These calculated values have been blurred a little, so none is exact

Q: What does approximate HSE give for O on Se's site next to interstitial H in 2H-WSe2 (P63/mmc)?
A: The donor level (0/+) below E$_{c}$ is 0.14 eV.

Task: estimate the approximate HSE result for an O-site vacancy adjacent to a F-on-O substitution in cubic yttrium sesquioxide (Ia-3).
Answer: donor level (0/+) below E$_{c}$ 0.72 eV

Task: estimate the approximate HSE result for F at an interstitial site adjacent to a Sn-on-Ga substitution in indium gallium zinc oxide (InGaZnO$_{4}$) (P2/m) (chemically ordered alloy).
Answer: donor level (0/+) below E$_{c}$ 2.62 eV

Q: What does approximate HSE give for a Si-site vacancy in hafnon (hafnium(IV) silicate) (remark: v_Si(+2) can rearrange into a lower defect; the host may rearrange around v_Si(+2); v_Si(0) can rearrange into a lower defect; v_Si can rearrange into a lower defect)?
A: The transition level (0/2+) below E$_{c}$ is 6.95 eV.

Q: What does approximate HSE give for Hf on Al's site next to a vacancy of Al in alpha-Al2O3 (R-3c)?
A: The double acceptor level (2-/-) below E$_{c}$ is 6.54 eV.

Task: estimate the approximate HSE result for a Mg-vacancy complex in diamond (carbon) (remark: Mg_C–v_C(-3) may not be converged; Mg_C–v_C(-4) may not be converged).
Answer: transition level (4-/3-) below E$_{c}$ 0.13 eV

Task: estimate the approximate HSE result for In on Hf's site next to La on Hf's site in monoclinic HfO2 (P21/c) (remark: the host may rearrange around In_Hf–La_Hf(0)).
Answer: transition level (2-/0) below E$_{c}$ 4.3 eV

Q: What does approximate HSE give for a nitrogen–boron divacancy in boron nitride (BN) (F-43m)?
A: The double acceptor level (2-/-) below E$_{c}$ is 3.34 eV.